Estimates for ideal, clean interfaces

[estimated r²SCAN+rVV10] orthorhombic YSi (010)/orthorhombic Cu2GeTe3 (010): work of separation = 1.3 J m⁻²